Estimated by a model fitted to DFT

compound & symmetry & case & theory & remark & result \\
\hline
monoclinic Ga2O3 & - & Zn–Ge defect pair (Zn_{Ga}–Ge_{Ga}) & ML-HSE06 hybrid DFT & - & E_bind for EF at midgap (energy released on pairing) 0.52 eV \\
HfO2 & Pca21 & In on Hf's site next to interstitial H & estimated HSE06 hybrid DFT & shallow levels aren't counted & (0/1+) donor level below the conduction band 5.65 eV \\
hexagonal La2O3 & P-3m1 & Ag on La's site next to interstitial Co & surrogate HSE06 hybrid DFT & - & E_bind for (Ag_{La}–Co_{i})^{•} from Ag_{La}′′ + Co_{i}^{•••} (energy released on pairing) 1.77 eV \\
4H-SiC & - & As hopping between interstitial positions, charge state +1 & estimated r2SCAN meta-GGA & - & migration barrier 2.28 eV \\
ZnTe & - & La–vacancy pair moving on the Zn sublattice, charge state -1 & surrogate r2SCAN meta-GGA & - & migration barrier 1.64 eV \\
rutile SnO2 & - & Si hopping between interstitial positions, charge state +2 & ML-estimated HSE06 hybrid DFT & - & migration barrier 1.36 eV \\
alpha-quartz SiO2 & P3_221 & Te–Li defect pair (Te_{O}–Li_{Si}) & surrogate HSE06 hybrid DFT & - & E_bind for (Li_{Si}–Te_{O})′ from Li_{Si}′ + Te_{O}^{×} (energy released on pairing) 5.32 eV \\
AlAs & F-43m & Ca migration by the interstitial mechanism, zinc-blende, charge +2 & ML-estimated r2SCAN meta-GGA & - & migration barrier 1.56 eV \\
zircon-type HfSiO4 & - & Mo–Fe defect pair (Mo_{Si}–Fe_{Hf}) & ML-HSE06 hybrid DFT & shallow levels aren't counted & (0/1+) donor level above the valence band 3.12 eV \\
α-Al2O3 & - & Lu–C defect pair (Lu_{Al}–C_{O}) & surrogate HSE06 hybrid DFT & - & E_bind for (C_{O}–Lu_{Al})^{•} from C_{O}^{•} + Lu_{Al}^{×} (energy released on pairing) 0.53 eV \\
C & Fd-3m & interstitial C next to interstitial Na & ML-predicted HSE06 hybrid DFT & - & E_bind for neutral defects (energy released on pairing) 4.29 eV \\
cubic Sc2O3 & Ia-3 & C on O's site next to Zn on Sc's site & ML-HSE06 hybrid DFT & shallow levels aren't counted & (3-/2-) triple acceptor level above the valence band 3.93 eV \\
Si & - & Ni–Pd defect pair (Ni_{i}–Pd_{Si}) & surrogate HSE06 hybrid DFT & shallow levels aren't counted & (0/1+) donor level above the valence band 0.27 eV \\
rhombohedral LiTaO3 & - & I–vacancy pair moving on the O sublattice, charge state +3 & ML-r2SCAN meta-GGA & - & migration barrier 2.57 eV \\
Ge & - & Li–As defect pair (Li_{i}–As_{Ge}) & ML-estimated HSE06 hybrid DFT & shallow levels aren't counted & (0/2+) transition level above the valence band 0.56 eV \\
BN & F-43m & vacancy of B next to interstitial Cr & surrogate HSE06 hybrid DFT & shallow levels aren't counted & (0/1+) donor level above the valence band 2.05 eV \\
fluorite CeO2 & - & Co–Li defect pair (Co_{i}–Li_{Ce}) & ML-estimated HSE06 hybrid DFT & shallow levels aren't counted & (1+/2+) double donor level above the valence band 1.13 eV \\
MgO & - & Ag hopping between interstitial positions, charge state +2 & estimated r2SCAN meta-GGA & - & migration barrier 0.96 eV \\
AlN & - & Ge hopping between interstitial positions, charge state +2 & surrogate HSE06 hybrid DFT & - & migration barrier 1.13 eV \\
sinoite (Si2N2O) & - & K–Ca defect pair (K_{i}–Ca_{Si}) & ML-estimated HSE06 hybrid DFT & - & E_bind for (Ca_{Si}–K_{i})′ from Ca_{Si}′′ + K_{i}^{•} (energy released on pairing) 2.13 eV \\
InP & - & Li–As defect pair (Li_{i}–As_{P}) & estimated HSE06 hybrid DFT & - & E_bind for neutral defects (energy released on pairing) 0.02 eV \\
zinc-blende Si0.5Ge0.5 & - & Li–S defect pair (Li_{i}–S_{Si}), an ordered alloy & ML-HSE06 hybrid DFT & shallow levels aren't counted & (1+/2+) double donor level above the valence band 0.12 eV \\
α-quartz GeO2 & - & F–W defect pair (F_{i}–W_{Ge}) & ML-estimated HSE06 hybrid DFT & - & E_bind for (W_{Ge}–F_{i})^{•} from W_{Ge}^{••} + F_{i}′ (energy released on pairing) 2.19 eV \\
GaAs & - & Si–Hf defect pair (Si_{As}–Hf_{Ga}) & ML-HSE06 hybrid DFT & - & E_bind for (Hf_{Ga}–Si_{As})^{×} from Hf_{Ga}^{•} + Si_{As}′ (energy released on pairing) 0.41 eV \\
GaN & - & vacancy–As defect pair (Vac_{N}–As_{Ga}) & ML-estimated HSE06 hybrid DFT & - & E_bind for (As_{Ga}–Vac_{N})^{•••} from As_{Ga}^{••} + Vac_{N}^{•} (energy released on pairing) -0.56 eV \\
Cu2O & Pn-3m & S–P defect pair (S_{O}–P_{O}) & surrogate HSE06 hybrid DFT & shallow levels aren't counted & (0/1+) donor level above the valence band 0.58 eV \\
ZnSe & - & Y–Na defect pair (Y_{Zn}–Na_{Zn}) & estimated HSE06 hybrid DFT & - & E_bind for (Na_{Zn}–Y_{Zn})^{×} from Na_{Zn}′ + Y_{Zn}^{•} (energy released on pairing) 0.35 eV \\
monoclinic ZrO2 & - & N–B defect pair (N_{O}–B_{Zr}) & ML-HSE06 hybrid DFT & - & E_bind for (B_{Zr}–N_{O})′′ from B_{Zr}′ + N_{O}′ (energy released on pairing) 0.1 eV \\
cubic Y2O3 & Ia-3 & Ca on Y's site next to Sb on Y's site & surrogate HSE06 hybrid DFT & - & E_bind for EF at the CBM (energy released on pairing) -0.37 eV \\
ordered Hf0.5Zr0.5O2 & Pc & Mg–Fe defect pair (Mg_{Zr}–Fe_{Hf}), an ordered alloy & ML-estimated HSE06 hybrid DFT & shallow levels aren't counted & (1-/0) acceptor level above the valence band 1.12 eV \\
β-Si3N4 & - & Ti hopping between interstitial positions, charge state +1 & ML-predicted HSE06 hybrid DFT & - & migration barrier 0.86 eV \\
InGaZnO4 & P2/m & Mg–Ge defect pair (Mg_{Zn}–Ge_{Ga}), an ordered alloy & ML-estimated HSE06 hybrid DFT & - & E_bind for (Ge_{Ga}–Mg_{Zn})^{•} from Ge_{Ga}^{•} + Mg_{Zn}^{×} (energy released on pairing) 0 eV \\